Estimates, from a fitted model

# ML-estimated band gap [eV]
aluminum thallium indium telluride AlTl2InTe4 is 1.05
SnAs2S6 (space group R3, rhombohedral) is 2.05
Zr3Ag2La2O10 (space group I4/mmm) is 3.77
InAs0.51Sb0.49 is 0.13
GaTeFe is 0.79
Be2InPSe4S2 is 2.56
Sr2ZnCu2W0.12S1.88O2 is 2.46
K0.3Na0.7InTe2O6 is 4.04
Li8NbAg3P4O18 is 3.50
cesium copper tin selenide Cs2CuSnSe4 is 1.53
SrBr1.9Y0.1 (space group P-3m1, trigonal) is 4.64
zinc platinum oxide ZnPtO3 is 2.07
neodymium nickel gallium oxide Nd3NiGaO7 is 3.34
barium molybdenum sulfide BaMoS4 is 2.06
LaN5Si2.25Zr0.75 is 3.79
PRuO is 1.51
CdTm2Te4 (space group I-4) is 1.18
Li2CuBr4 is 2.02
Be3As2 is 1.33
KLi6CoPb3O11 is 1.87
SmLu2IO4 (space group P4/mmm, tetragonal) is 4.18
Ti2(SeO4)3 is 3.33
PH11C3BiClO is 3.59
CsSnCl2.91Br0.09 is 2.66